Al2Ga4Sb4O15 (P4/mmm) by ML-DFT (r2SCAN) -> estimated band gap 2.76 eV